A fitted model's guesses (not calculations):

compound	symmetry	theory	reflectance (633 nm) [%]
RbIn2Sn2	I4/mmm	ML-r2SCAN	57.2
Rh₄BiAlTi₂Ba₂	P2₁/m	ML-r2SCAN	48.5
Ga₄La₃Sr	P4/mmm	ML-r2SCAN	62.7
CuAc₄Te₂Se	P2/m	ML-r2SCAN+rVV10	29.8
Zn₁₇ZrY	R3m	ML-r2SCAN	56.5
Mg4In4Cu3Ag3	C2/m	ML-r2SCAN	73.2
PtNi₃Co₂	Cmmm	ML-r2SCAN	67.6
Rh₆Ag₆AlTa₃	P6₃mc	ML-r2SCAN	56.4